Calculated results with some random noise added

compound  space group  case  method  remark  result
HfO2  Pca21  Mg on Hf's site next to Ti on Hf's site  approximate HSE06  -  binding energy (positive if they attract) (Fermi level at mid-gap) 0.1 eV
zinc-blende GaAs  -  substitutional C on the As site paired with Mg substituting for Ga at nearest-neighbour distance  approximate HSE06  -  binding energy of the pair in charge state -2 -0.14 eV
beta-Si3N4  P63/m  complex of O at a site normally held by N and O at a site normally held by N at nearest-neighbour separation  approximate HSE06  the host may rearrange around O_N(-1)  reaction energy gain for O_N(-1) + O_N(+1) → O_N–O_N(0) 1.26 eV
theta-Al2O3  -  Mg at an Al site beside substitutional Mg on the Al sublattice  approximate HSE06  -  fixed-charge binding energy for Mg_Al(0) + Mg_Al(+1) → Mg_Al–Mg_Al(+1) 0.47 eV
diamond (C)  -  Mg atom occupying a C site beside Mg substituting for C  approximate HSE06  -  binding energy (positive if they attract) (Fermi level at mid-gap) 4.14 eV
4H-silicon carbide  -  defect pair of antisite Si on the C sublattice and vanadium at the Si position  approximate DFT-HSE06  -  E$_{b}$ for Si$_{\mathrm{C}}^{0}$ + vanadium$_{\mathrm{Si}}^{+1}$ ⇌ (Si$_{\mathrm{C}}$–vanadium$_{\mathrm{Si}}$)$^{+1}$ (positive means attraction) 1.11 eV
HfZrO4  Pc  N substituting for O directly beside Ta substituting for Hf, an ordered alloy  approximate HSE06  some electrons of N_O–Ta_Hf(-5) may be the host's own; N_O–Ta_Hf(-5) may not be converged; some electrons of Ta_Hf(-4) may be the host's own  stabilization energy of the pair in N_O(-1) + Ta_Hf(-4) → N_O–Ta_Hf(-5) -0.57 eV
β-Ga2O3  C2/m  Al_Ga substitutional defect next to a single Zn atom replacing Ga  approximate HSE06  -  binding energy (positive if they attract) (between neutral defects) 0.09 eV
alpha-Ge  -  indium substituting for germanium paired with nitrogen in place of one germanium atom  approximate HSE06  -  neutral binding energy 2.21 eV
diamond cubic Si  -  complex of substitutional Pt on the Si sublattice and Sn on the Si site  approximate HSE06  -  complex binding energy for total charge +1 0.56 eV
wurtzite AlN  P63mc  Sc at a site normally held by Al next to substitutional Be on the Al site  approximate HSE06  -  association energy for Be_Al(0) + Sc_Al(0) + h⁺ → Be_Al–Sc_Al(+1) 0.29 eV
hexagonal La2O3  -  complex of an aluminum atom occupying a lanthanum site and hafnium at a lanthanum site  approximate HSE06  -  reaction energy gain for Al_La(0) + Hf_La(+1) → Al_La–Hf_La(+1) 0.32 eV
crystalline InGaZnO4, with Ga and Zn ordered in rows  -  Sn on In's site next to a vacancy of In  approximate HSE06  the host may rearrange around Sn_In–v_In(+1); the host may rearrange around v_In(0)  charge-conserving binding energy for Sn_In(+1) + v_In(0) → Sn_In–v_In(+1) 0.32 eV
monoclinic ZrO2  -  Ga at a site normally held by Zr with an extra F atom between lattice sites as its nearest neighbour  approximate HSE06  the host may rearrange around F_i(0); F_i can rearrange into a lower defect  complex binding energy, Ga_Zr(0) + F_i(0) → Ga_Zr–F_i(0) 2.32 eV
α-quartz SiO2  P3221  Zr-on-Si substitution in the first coordination shell of C at a site normally held by Si  approximate HSE06  C_Si–Zr_Si(-2) has rearranged away from the named sites; the host may rearrange around C_Si–Zr_Si(-2); some electrons of C_Si(-2) may be the host's own; the host may rearrange around C_Si(-2)  binding energy of the pair in charge state -2 2.75 eV